| crystal | symmetry | system | theory | result |
|---|---|---|---|---|
| TmPtAl | #194 | - | ML-r2SCAN | plasma frequency 5.39 eV |
| C6H6BIO2 | #2 | (110) facet | ML-r2SCAN+rVV10 | ionisation energy 5.96 eV |
| monolayer GeS on V(110) | - | - | ML-r2SCAN+rVV10 | unrelaxed work of separation W_sep 5.25 J/m^2 |
| Cu2ZnSnO4 | #121 | - | ML-r2SCAN | average linear thermal expansion coefficient at room temperature 6.5 ppm/°C |